Machine-learning estimates (not calculations).

[ML-r²SCAN] Ni2Pt4In3 (space group P-3m1): estimated fundamental gap including spin–orbit effects = 0.00 eV
[ML-r2SCAN+rVV10 with HSE06 band edges] ScAuSn (110) with a LaOF (001) overlayer: band offset CBM(film) − CBM(substrate) = 2.30 eV
[ML-r²SCAN] Cu₂Sc₅Sb₂ (space group Cmce): DOS at EF with SOC = 0.73 per eV per atom
[ML-r²SCAN] Zr₃Sc (space group Cmcm): ε2^inter(3 eV) = 14.7
[ML-r²SCAN] Zn2MoO4(TeO3) (space group P21): C12 = 42 GPa
[ML-r²SCAN] ZnMg₂Rh (space group Cmmm): RMS Fermi velocity = 7.53 ×10⁵ m/s
[ML-r²SCAN] BaPAsO6 (space group P312): stabilisation energy of the electron polaron = 160 meV
[ML-HSE06, on the structure from r2SCAN, of the electrons alone, at long wavelengths] Ba15DyFe11Br7O28 (space group P-1): double refraction = 0.065
[ML-r2SCAN+rVV10] samarium oxybromide (SmOBr) (space group P4/nmm): hole effective mass in the ab plane = 1.53 m_e
[ML-r²SCAN] ErFe3Ge2 (space group P-62m): C12 = 82 GPa
[ML-r2SCAN+rVV10] Ba2Se6BF17 (space group I4/m), at 300 K: median vg (heat carriers) = 1.51 km/s
[ML-r²SCAN] GaAlMn₅Ti₅N₄ (space group I4/mcm): real dielectric function ε1(633 nm) = 1.9